Estimates only: a machine-learned model predicted what each named method would give, and no value below is a calculation or measurement. Some random noise has been added.

Property: capture energy (drop in energy on adding one neutral interstitial to the neutral cluster); system: one Li atom in an interstitial position attached to a dopant-vacancy complex of composition SV in α-germanium; surrogate HSE value: about 1.8 eV.
The surrogate HSE data give the binding energy (positive if they attract) (between neutral defects) for Co on Ga's site next to interstitial S in InGaZnO4 (P2/m, an ordered alloy) as 2.1 eV.
[surrogate r²SCAN] The solute segregation energy (energy with the dopant at its preferred interface site less that with it in the semiconductor) for the Te_Ge substitutional defect at the interface of NiGe on Ge(111) (remark: an idealized interface) is -2.7 eV.
Method: surrogate r²SCAN+rVV10; property: separation energy per unit area (after relaxation, impurity kept on the side that minimizes the energy); structure: a layer of Pt(111) on a substrate of baddeleyite-structured ZrO2(001) with H at a dose of 6.5e14 cm^-2 sandwiched between them (remark: this method failed a lab check: a work of adhesion's change between two substrates); value: 1.0 J/m².
Our surrogate r²SCAN estimate of the segregation energy (final minus initial energy as the dopant leaves the semiconductor interior for the best interface site) for a single S atom replacing Ge sitting between the Ni3Si film and the Ge(110) surface (remark: an idealized interface) is -2.69 eV.
The surrogate HSE result for the pair binding energy for neutral defects (energy cost of separating the pair) of S on Ge's site next to interstitial Ta in zinc-blende SiGe (F-43m, an ordered alloy) is 1.7 eV.
Based on surrogate r²SCAN+rVV10, the separation energy per unit area (after relaxation, impurity kept on the side that minimizes the energy) for Re(0001) bonded to tetragonal zirconia-structured HfO2(101) with N at 0.57 monolayer coverage in between (remark: this method failed a lab check: a work of adhesion's change between two substrates) is estimated at about 1.26 J/m².
The surrogate r²SCAN value of the work of separation (relaxed, with the impurity staying on whichever surface gives the lower energy) for the Ag(111)/Zr-terminated ZrB2(0001) interface after the addition of a sheet density of 6.6e14 O atoms per cm² (remark: not checked against measurements) is about 1.01 J/m².
In the surrogate r²SCAN description of a single Sn atom replacing Si at the plane of contact between Cu2As and Si(100) (remark: an idealized interface), the segregation energy (final minus initial energy as the dopant leaves the semiconductor interior for the best interface site) is -0.2 eV.
In the surrogate r²SCAN description of Cl at an interstitial site at the buried interface of Pb-covered Si(110) (remark: an idealized interface), the dopant segregation energy (best interface site relative to the semiconductor interior, negative if the interface is preferred) is -3.0 eV.
